Machine-learning estimates, not calculations

{"compound": "ThSe2(101) on TiO2(100) (P42/mnm)", "method": "ML-estimated r2SCAN+rVV10", "work of separation [J/m²]": 0.86}
{"compound": "Ti3InN(110) on YbIn(100)", "method": "ML-estimated r2SCAN+rVV10", "work of separation [J/m²]": 3.02}
{"compound": "ZrTe(10-11) on TaN(11-20) (P-6m2)", "method": "ML-estimated r2SCAN+rVV10", "work of separation [J/m²]": 3.75}
{"compound": "AlGaAs2(112) [zincblende (110)] on P2O5(100)", "method": "ML-estimated r2SCAN+rVV10", "work of separation [J/m²]": 0.24}
{"compound": "BiGaO3(001) on ZnO(11-20)", "method": "ML-estimated r2SCAN+rVV10", "work of separation [J/m²]": 1.46}
{"compound": "SrTiO3(100) on rhombohedral LaAlO3(01-12)", "method": "ML-estimated r2SCAN+rVV10", "work of separation [J/m²]": 2.22}
{"compound": "R-3c LaCuO3(10-14) on P213 RhSi(110)", "method": "ML-estimated r2SCAN+rVV10", "work of separation [J/m²]": 3.01}
{"compound": "TaN(10-10) (P-6m2) on trigonal La2O3(0001)", "method": "ML-estimated r2SCAN+rVV10", "remark": "this method failed a lab check: work of separation", "work of separation [J/m²]": 1.28}